{"formula": "Bi2Al2Sc6Te13O5", "sg": "R32, rhombohedral", "xc": "ML-r²SCAN+rVV10", "modulus of elasticity [GPa]": 48.7}
{"formula": "NbV2N2", "sg": "C2/m, monoclinic", "xc": "ML-r²SCAN", "modulus of elasticity [GPa]": 324}
{"formula": "Zr3Ca2Te8", "sg": "C2/m, monoclinic", "xc": "ML-r²SCAN+U+rVV10", "modulus of elasticity [GPa]": 40.4}
{"formula": "CaZrP", "sg": "P-62m", "xc": "ML-r²SCAN", "modulus of elasticity [GPa]": 129}
{"formula": "Pt18Ir6Ga4Nb3Sc", "sg": "P-3m1, trigonal", "xc": "ML-r²SCAN", "modulus of elasticity [GPa]": 268}
{"formula": "SnNa2Te4", "sg": "P21/c, monoclinic", "xc": "ML-r²SCAN", "modulus of elasticity [GPa]": 19.0}
{"formula": "RhNi4N4Te", "sg": "P3m1", "xc": "ML-r²SCAN", "modulus of elasticity [GPa]": 124}
{"formula": "Ag7Ga3In3Mg7", "sg": "Cmmm, orthorhombic", "xc": "ML-r²SCAN+rVV10", "modulus of elasticity [GPa]": 66}
{"formula": "Au3YSi2", "sg": "C2/m, monoclinic", "xc": "ML-r²SCAN", "modulus of elasticity [GPa]": 89}
{"formula": "InAc3Se6", "sg": "Pccn, orthorhombic", "xc": "ML-r²SCAN+rVV10", "modulus of elasticity [GPa]": 71}
{"formula": "ThAs2S2", "sg": "P-3m1, trigonal", "xc": "ML-r²SCAN+rVV10", "modulus of elasticity [GPa]": 37.4}
{"formula": "AuTa12N11F", "sg": "P3m1, trigonal", "xc": "ML-r²SCAN", "modulus of elasticity [GPa]": 386}